Estimated by a model fitted to DFT

| Compound | System | Theory | Binding energy (positive if they attract) (Fermi level at mid-gap) [eV] |
|---|---|---|---|
| c-In2O3 | 1NN complex of La at a site normally held by In with the H interstitial | ML-estimated HSE06 | 0.18 |